Estimated by a model fitted to DFT

Zr(0001) on HfSi(111) (FeB structure) was studied in ML-r2SCAN+rVV10 (remark: this method has passed no lab check, and failed one on pairs that react), where its interface separation energy equals 3.6 J/m².

Within ML-r2SCAN+rVV10, Ibam SiSe2(110) on Immm Rb2PtS2(011) is found to have a work of separation per unit area of 0.3 J/m².

Within ML-r2SCAN+rVV10, P63/mmc RhTe (10-10) on a P63/mmc Os (0001) substrate is found to have a work of separation per unit area of 2.7 J/m².

Fd-3m HfMo2(110) on Pm-3m K3AuO(110) was studied in ML-r2SCAN+rVV10 (remark: this method failed a lab check: work of separation), where its work of separation per unit area equals 2.1 J/m².

P6/mmm TaB2(10-12) on Fm-3m Ag(100) was studied in ML-r2SCAN+rVV10, where its work of separation per unit area equals 2.5 J/m².

Al3Sc (111) on top of Ta2O5 (100) was studied in ML-r2SCAN+rVV10 (remark: this method failed a lab check: a work of adhesion's change between two substrates), where its interface separation energy equals 1.3 J/m².

Within ML-r2SCAN+rVV10, I4/mmm In (101) on a Pm-3m RuAl (111) substrate is found to have a work of separation per unit area of 3.6 J/m².

Within ML-r2SCAN+rVV10, Im-3m V (111) on a Pm-3m NbIr3 (111) substrate is found to have a work of separation per unit area of 5.2 J/m².

P6/mmm BaAg5 (11-21) on a P4/nmm HfSiS (001) substrate was studied in ML-r2SCAN+rVV10, where its work of separation per unit area equals 0.8 J/m².

Within ML-r2SCAN+rVV10, P6222 NbSi2(10-11) on P21/m Zn3Mo2O9(001) (remark: this method failed a lab check: work of separation) is found to have a work of separation per unit area of 1.1 J/m².

I-42d MgSiAs2(101) on Fm-3m CsF(100) was studied in ML-r2SCAN+rVV10, where its work of separation per unit area equals 0.5 J/m².

Within ML-r2SCAN+rVV10, P4mm BaTiO3 (110) on a P43212 Cu2S (100) substrate is found to have a work of separation per unit area of 0.7 J/m².